Estimated by a model fitted to DFT

Compound	Symmetry	System	Functional	Remark	Result
anatase (titanium dioxide)	-	Ga incorporated on the O sublattice paired with Na incorporated on the Ti sublattice	surrogate HSE06 hybrid DFT	-	binding energy (positive if they attract) (Fermi level at the host's own trapped hole's level) 0.73 eV
m-zirconia	-	S incorporated on the O sublattice paired with Se incorporated on the O sublattice	estimated HSE06 hybrid DFT	-	binding energy (positive if they attract) (Fermi level at mid-gap) 0.38 eV
beta-gallium oxide	C2/m, no. 12	Cd incorporated on the Ga sublattice paired with N incorporated on the O sublattice	estimated HSE06 hybrid DFT	-	binding energy (positive if they attract) (between neutral defects) 1.14 eV
monoclinic hafnium oxide	-	Ag incorporated on the Hf sublattice paired with Ba incorporated on the Hf sublattice	surrogate HSE06 hybrid DFT	-	binding energy (positive if they attract) (Ag_Hf(-1) + Ba_Hf(0) → Ag_Hf–Ba_Hf(-1)) 1.59 eV
w-aluminum nitride	-	As incorporated on the N sublattice paired with a H interstitial	ML-estimated HSE06 hybrid DFT	-	binding energy (positive if they attract) (As_N(+2) + H_i(+1) → As_N–H_i(+3)) -0.54 eV
cubic indium oxide	-	Cl incorporated on the O sublattice paired with Mo incorporated on the In sublattice	surrogate HSE06 hybrid DFT	-	binding energy (positive if they attract) (Cl_O(+1) + Mo_In(+2) → Cl_O–Mo_In(+3)) -0.97 eV
InGaZnO4 (IGZO)	P2/m, no. 10	Ba incorporated on the Ga sublattice paired with Re incorporated on the In sublattice, an ordered alloy	ML-predicted HSE06 hybrid DFT	-	binding energy (positive if they attract) (Fermi level at the valence band's top) -0.72 eV
alpha-alumina	R-3c, no. 167	Li incorporated on the Al sublattice paired with Mg incorporated on the Al sublattice	surrogate HSE06 hybrid DFT	shallow levels aren't counted	transition level above valence band (-1/-2) 1.71 eV
alpha-quartz silica	-	Fe incorporated on the Si sublattice paired with a H interstitial	ML-HSE06 hybrid DFT	-	binding energy (positive if they attract) (Fe_Si(-1) + H_i(-1) → Fe_Si–H_i(-2)) -0.78 eV
diamond cubic Si	Fd-3m	Au on Si's site next to Pd on Si's site	ML-estimated HSE06 hybrid DFT	-	binding energy (positive if they attract) (Au_Si(0) + Pd_Si(0) → Au_Si–Pd_Si(0)) 1.51 eV
ordered Hf0.5Zr0.5O2	Pc, no. 7	Mg incorporated on the Hf sublattice paired with Si incorporated on the Zr sublattice, an ordered alloy	ML-HSE06 hybrid DFT	shallow levels aren't counted	transition level above valence band (0/-2) 1.46 eV
hcp titanium	-	Ti-vacancy-assisted migration of Ti-site Hf	ML-r2SCAN meta-GGA	-	migration barrier 0.7 eV
cubic scandium oxide	-	Fe incorporated on the Sc sublattice paired with a N interstitial	ML-HSE06 hybrid DFT	shallow levels aren't counted	transition level above valence band (+2/+1) 1.78 eV
zircon-type hafnium silicate	-	C interstitial paired with a H interstitial	surrogate HSE06 hybrid DFT	shallow levels aren't counted	transition level above valence band (-1/-3) 6.17 eV
zinc-blende gallium phosphide	F-43m, no. 216	Fe incorporated on the Ga sublattice paired with Ti incorporated on the Ga sublattice	surrogate HSE06 hybrid DFT	shallow levels aren't counted	transition level below conduction band (+1/0) 1.76 eV
3C-silicon carbide	-	Zn incorporated on the C sublattice paired with a Cu interstitial	ML-predicted HSE06 hybrid DFT	-	binding energy (positive if they attract) (Zn_C(0) + Cu_i(+1) → Zn_C–Cu_i(+1)) 0.95 eV